Output of a DFT surrogate

[ML-DFT-r2SCAN] glassy Co-Al-Si (20 at.% Al and 18 at.% Si, balance Co) (remark: a learned potential made the glass): formation energy = -0.19 eV/atom
[ML-r²SCAN+rVV10] Si28.1Al10.9O37.8N23.2 glass (remark: a learned potential made the glass): formation energy = -2.21 eV/atom
[ML-r²SCAN+rVV10] amorphous La81Zr19 oxynitride with 8% N (remark: a learned potential made the glass): formation energy = -3.50 eV/atom
[ML-r²SCAN+rVV10] Si-Hf-H-O glass (14 at.% Hf, 4 at.% H and 3 at.% O, balance Si, 1.530 g/cm3) (remark: a learned potential made the glass): formation energy = 0.05 eV/atom